Estimates, from a fitted model

# ML-estimated Debye temperature θ_D [kelvins]; ML-estimated thermal conductivity [W/(m K)]; ML-estimated compression modulus [GPa]; ML-estimated heat of formation [eV per atom]; ML-estimated volume per atom [Å³]
NbTe5Pd | 172 21 39 -0.38 27.0
Al1.01Co0.495Pt0.297Rh0.198 | 428 33 200 -0.8 12.91
Ce(SO4)2 | 307 2.7 36 -2.1 13.65
CaNbAu4 | 199 16 130 -0.43 18.63
Fe3Sn0.89P0.11 | 322 9 110 -0.05 13.70
Pr0.85Y0.15 | 157 9 31 -0.06 34.2
SmNi3.9B1.1 | 411 25 160 -0.44 12.59
TmPd2B2 (I4/mmm) | 297 23 170 -0.66 13.32
Zn2ZrO4 (R-3) | 460 3.9 160 -2.7 11.81
NdNi2P2 | 412 21 120 -1.0 14.61
CaAs3S4 | 233 1.3 24 -0.70 23.7
NbVP | 506 22 210 -0.9 14.07
Ba0.95La0.05Rh2 | 174 11 100 -0.26 20.4
BaGeP2 | 270 4.1 50 -0.72 25.8
Tb2PbNi2 | 219 20 80 -0.53 20.6
LiNO2 | 359 2.5 26 -1.0 11.09